Estimated by a model fitted to DFT

* P43212 ZnP2(001) on P42/nmc HfO2(100): ML-r2SCAN+rVV10 work of separation 0.7 J/m²
* I4/mcm Cr5B3(001) on P63/mmc Re(10-10): ML-r2SCAN+rVV10 work of separation 6.2 J/m²
* Be(0001) on a Ti$_{2}$C(100) substrate: ML-r2SCAN+rVV10 work of separation 3.1 J/m²
* Hf(0001) deposited on Ni$_{2}$Si(101): ML-r2SCAN+rVV10 (remark: this method has passed no lab check, and failed one on pairs that react) work of separation 4.5 J/m²
* TiN(001) on RuB2(210) (ruthenium diboride structure): ML-r2SCAN+rVV10 (remark: this method has passed no lab check, and failed one on pairs that react) work of separation 1.9 J/m²
* WS$_{2}$(0001) on an InBO$_{3}$(10$\bar{1}$1) substrate: ML-r2SCAN+rVV10 work of separation 0.3 J/m²
* hexagonal YSi$_{2}$(11$\bar{2}$0) on an IrGe(011) substrate: ML-r2SCAN+rVV10 work of separation 2.3 J/m²
* hexagonal Co(0001) on a PtGe(101) substrate: ML-r2SCAN+rVV10 work of separation 3.3 J/m²
* CaS(100) on a Cu$_{2}$ZnSiTe$_{4}$(110) substrate: ML-r2SCAN+rVV10 work of separation 0.5 J/m²
* NbRh$_{3}$(100) on a CaCN$_{2}$(01$\bar{1}$2) substrate: ML-r2SCAN+rVV10 (remark: this method failed a lab check: work of separation) work of separation 1.3 J/m²
* HoTe(100) on a VP(10$\bar{1}$0) substrate: ML-r2SCAN+rVV10 work of separation 1.4 J/m²
* Y(0001) deposited on LiTaO$_{3}$(11$\bar{2}$0): ML-r2SCAN+rVV10 (remark: this method failed a lab check: a work of adhesion's change between two substrates) work of separation 2.4 J/m²